Estimated by a model fitted to DFT

## P-6m2 WC(10-10) deposited on I4mm Pb2ZrTiO6(110) [perovskite (100)]
ML-estimated r2SCAN+rVV10 results
remark: this method failed a lab check: work of separation
work of separation W_sep: 1.4 J m-2

## Ccce AuSn4(010) on P4/mbm Nb3B2(100)
ML-estimated r2SCAN+rVV10 results
work of separation W_sep: 2.84 J m-2